# Estimates from a network trained on simulations for known or invented materials

## SiB6Ir9Au4 in P1
ML-DFT (r2SCAN) results
intrinsic resistivity at 300 K: 39.4 μΩ-cm

## LiMgSiPN4 in I-4, (101) surface
ML-DFT (r2SCAN) results
surface energy γ: 2.34 J m⁻²

## P4/nmm LaCuOSe(102) on Pnma SrTa2O6(001)
ML-r²SCAN+rVV10 results
remark: this method failed a lab check
ideal work of separation (W_sep): 1.12 J m⁻²

## Re(10-10)/monolayer MoTe2
ML-r²SCAN+rVV10 with HSE06 band edges results
remark: this method failed a lab check
Schottky barrier to the conduction band: 0.69 eV

## Sn in I41/amd, dilute Se solute
ML-DFT (r2SCAN) results
heat of solution ΔH_sol from the pure element: -0.20 eV

## HfLuLaOxNy glass (Hf:Lu:La = 75:22:3, O:N = 81:19)
ML-r²SCAN with HSE06's shift results
remark: a learned potential made the glass; this method failed a lab check
predicted Tauc optical gap: 3.97 eV

## Ga2PtCaO5 in P2/m, No. 10, V_O^0, in the oxygen-rich limit
ML-DFT (r2SCAN) results
formation energy: 3.70 eV

## Zn2P2O7 (zinc diphosphate) in C2/m, No. 12
ML-DFT (r2SCAN) results
G-modulus: 54 GPa

## ScCr2Pt9 in P4/mmm, (112) surface
ML-DFT (PBEsol) results
surface energy γ: 2.12 J m⁻²

## Mg (magnesium metal) in I4/mmm, No. 139, dilute Sc impurity
ML-DFT (r2SCAN) results
heat of solution ΔH_sol from the pure element: 0.11 eV

## crystalline Hf3AlC4 gate on ZrO2, with 4.5 O/nm² at the interface
ML-DFT (r2SCAN) results
remark: a learned potential made the glass; this method failed a lab check
eWF: 3.52 eV

## W3Ru on amorphous ZrO2 with 2 O/nm² between them
ML-DFT (r2SCAN) results
remark: a learned potential made the glass; this method failed a lab check
eWF: 4.22 eV

## MgLiAs in P4/nmm, No. 129
ML-DFT (r2SCAN) results
heat of formation: -0.85 eV atom⁻¹

## Ni(001) on SrF2(111) (fluorite structure)
ML-r²SCAN+rVV10 with HSE06 band edges results
Schottky barrier to the conduction band: 3.34 eV

## Lu2HfP6W4O32 in P-4m2, No. 115
ML-DFT (r2SCAN) results
predicted band gap: 3.08 eV

## Ba6AsP2O in P21/c
ML-r²SCAN+rVV10 results
bulk modulus K: 34.7 GPa

## InxGa1−xP (x = 0.75)/In0.0625Ga0.9375As0.9375P0.0625 heterostructure, coherently strained to (110)-oriented InAs0.9375P0.0625
ML-HSE06 with spin–orbit coupling results
remark: this method failed a lab check
CBO (In0.0625Ga0.9375As0.9375P0.0625 relative to In0.75Ga0.25P): -0.28 eV

## Zn0.64Ge0.14P0.12In0.1O1.37 glass
ML-DFT (r2SCAN) results
remark: a learned potential made the glass
static relative permittivity ε_r: 11.2

## CuTh2Ge3 in Fmmm, No. 69
ML-DFT (r2SCAN) results
plasma frequency: 2.68 eV

## a-SiO2/a-HfO2 interface with Ba–Ge oxide interlayer (cation ratio 50:50)
ML-DFT (r2SCAN) results
remark: a learned potential made the glass; this method failed a lab check; the HfO2 is largely crystalline
threshold-voltage change (ΔV_TH): -0.804 V

## ZnP2 (zinc diphosphide) in P43212, No. 96, O_P, in the growth limit that most favours this defect
ML-r²SCAN with HSE06 band edges results
remark: further charges may be stable
formation energy ΔE_f with the Fermi level at the center of the bandgap: 2.44 eV

## SnZrI6 in P-31c, No. 163
ML-r²SCAN+rVV10 results
hole effective mass: 1.36 m_e

## YPtCu in P-6m2
ML-DFT (r2SCAN) results
heat of formation: -0.81 eV atom⁻¹

## In2Pd in I41/amd, No. 141
ML-DFT (r2SCAN) results
plasma frequency: 6.04 eV